{"compound": "SrCaO2", "space_group": "P4/nmm", "system": "La on Ca's site", "method": "ML-HSE06", "remark": "further charges may be stable", "donor level (+/0) above Ev [eV]": 4.98}
{"compound": "Sr3VO5", "space_group": "Pnma", "system": "interstitial V", "method": "ML-r²SCAN with HSE06 band edges", "remark": "further charges may be stable", "donor level (+/0) above Ev [eV]": 2.01}
{"compound": "Bi2Mo3O12", "space_group": "P21/c", "system": "interstitial H", "method": "ML-HSE06", "remark": "further charges may be stable", "donor level (+/0) above Ev [eV]": 2.86}
{"compound": "LaBiCu2O2Se2", "space_group": "P4mm", "system": "Zr on La's site", "method": "ML-r²SCAN with HSE06 band edges", "remark": "further charges may be stable", "donor level (+/0) above Ev [eV]": 1.04}
{"compound": "WO2Cl2", "space_group": "Pmc2_1, No. 26", "system": "Cu_i center", "method": "ML-r²SCAN+rVV10 with HSE06 band edges", "remark": "further charges may be stable", "donor level (+/0) above Ev [eV]": 2.75}
{"compound": "K2SrP4O12", "space_group": "I-4, No. 82", "system": "N_O center", "method": "ML-HSE06", "remark": "further charges may be stable", "donor level (+/0) above Ev [eV]": 0.43}
{"compound": "Sc2O3", "space_group": "Ia-3, No. 206", "system": "F_O center", "method": "ML-HSE06", "remark": "further charges may be stable", "donor level (+/0) above Ev [eV]": 5.20}
{"compound": "GaBiF7", "space_group": "Pnnm", "system": "O on F's site", "method": "ML-r²SCAN with HSE06 band edges", "remark": "further charges may be stable", "donor level (+/0) above Ev [eV]": 0.75}
{"compound": "Cs2Ba2Te3", "space_group": "I4/mmm, No. 139", "system": "F_Te center", "method": "ML-HSE06", "remark": "further charges may be stable", "donor level (+/0) above Ev [eV]": 2.09}
{"compound": "Zn5V3O12F", "space_group": "P6_3/m, No. 176", "system": "Mo_V center", "method": "ML-r²SCAN with HSE06 band edges", "remark": "further charges may be stable", "donor level (+/0) above Ev [eV]": 3.76}
{"compound": "TlAgTe", "space_group": "Pnma", "system": "holmium substituting for silver", "method": "ML-HSE06", "remark": "further charges may be stable; 4f levels left out", "donor level (+/0) above Ev [eV]": 1.06}
{"compound": "Zn3(AsO4)2", "space_group": "P2_1/c, No. 14", "system": "Br_O center", "method": "ML-HSE06", "remark": "further charges may be stable", "donor level (+/0) above Ev [eV]": 3.44}
{"compound": "Ga4O5", "space_group": "Pnma", "system": "interstitial Ga", "method": "ML-HSE06", "remark": "further charges may be stable", "donor level (+/0) above Ev [eV]": 3.21}
{"compound": "ZnGa3OAs3", "space_group": "P1, No. 1", "system": "Si_Ga center", "method": "ML-HSE06", "remark": "further charges may be stable", "donor level (+/0) above Ev [eV]": 0.83}
{"compound": "GaAlSi2As2", "space_group": "Pmn2_1, No. 31", "system": "Si_Ga center", "method": "ML-r²SCAN+rVV10 with HSE06 band edges", "remark": "further charges may be stable", "donor level (+/0) above Ev [eV]": 1.45}
{"compound": "Ba2Zn2P3", "space_group": "C2/m, No. 12", "system": "Vac_P center", "method": "ML-r²SCAN with HSE06 band edges", "remark": "further charges may be stable", "donor level (+/0) above Ev [eV]": 0.58}
{"compound": "Li8TiP4", "space_group": "P4_2mc, No. 105", "system": "S_P center", "method": "ML-r²SCAN with HSE06 band edges", "remark": "further charges may be stable", "donor level (+/0) above Ev [eV]": 1.56}
{"compound": "InSbS3", "space_group": "Pnma", "system": "Rh on In's site", "method": "ML-HSE06", "remark": "further charges may be stable", "donor level (+/0) above Ev [eV]": 0.34}
{"compound": "Fe2VO5", "space_group": "P-1", "system": "Sc on V's site", "method": "ML-HSE06", "remark": "further charges may be stable", "donor level (+/0) above Ev [eV]": 0.45}
{"compound": "KRb3In36Te8As32", "space_group": "P-1, No. 2", "system": "Rb_In center", "method": "ML-HSE06", "remark": "further charges may be stable", "donor level (+/0) above Ev [eV]": 0.13}
{"compound": "Ba2ScGeN", "space_group": "P21/m", "system": "Ge vacancy", "method": "ML-r²SCAN+rVV10 with HSE06 band edges", "remark": "further charges may be stable", "donor level (+/0) above Ev [eV]": 0.50}
{"compound": "Ca2TeCl2", "space_group": "I4/mmm, No. 139", "system": "Te_Cl center", "method": "ML-HSE06", "remark": "further charges may be stable", "donor level (+/0) above Ev [eV]": 0.42}
{"compound": "F", "space_group": "Cmce, No. 64", "system": "S_F center", "method": "ML-r²SCAN+rVV10 with HSE06 band edges", "remark": "further charges may be stable", "donor level (+/0) above Ev [eV]": 2.77}
{"compound": "BaCa7Hg4Se12", "space_group": "Pma2", "system": "Se on Ca's site", "method": "ML-r²SCAN+rVV10 with HSE06 band edges", "remark": "further charges may be stable", "donor level (+/0) above Ev [eV]": 0.47}
{"compound": "Ba2TiO4", "space_group": "P2_1/c, No. 14", "system": "Vac_Ba center", "method": "ML-HSE06", "remark": "further charges may be stable", "donor level (+/0) above Ev [eV]": 0.86}
{"compound": "SiSbAs", "space_group": "Pbam, No. 55", "system": "Sb_As center", "method": "ML-r²SCAN+rVV10 with HSE06 band edges", "remark": "further charges may be stable", "donor level (+/0) above Ev [eV]": 0.01}
{"compound": "Be2Zn3SeS4", "space_group": "P-1, No. 2", "system": "F_S center", "method": "ML-r²SCAN with HSE06 band edges", "remark": "further charges may be stable", "donor level (+/0) above Ev [eV]": 2.62}
{"compound": "CsLaTa2O7", "space_group": "P2_1, No. 4", "system": "Vac_O center", "method": "ML-r²SCAN with HSE06 band edges", "remark": "further charges may be stable", "donor level (+/0) above Ev [eV]": 4.18}
{"compound": "ordered BeTe0.25Se0.75", "space_group": "Pmm2, No. 25", "system": "Se_Be center", "method": "ML-r²SCAN+rVV10 with HSE06 band edges", "remark": "further charges may be stable", "donor level (+/0) above Ev [eV]": 0.51}
{"compound": "alpha-terbium(III) sulfide", "system": "Fe dopant on a Tb site", "method": "ML-HSE06", "remark": "further charges may be stable; 4f levels left out", "donor level (+/0) above Ev [eV]": 0.01}
{"compound": "Lu3ScO6", "space_group": "R-3, No. 148", "system": "C_O center", "method": "ML-r²SCAN with HSE06 band edges", "remark": "further charges may be stable", "donor level (+/0) above Ev [eV]": 2.88}
{"compound": "KLaSiSe4", "space_group": "P2_1, No. 4", "system": "Si_i center", "method": "ML-DD-RSH-CAM", "remark": "further charges may be stable", "donor level (+/0) above Ev [eV]": 1.90}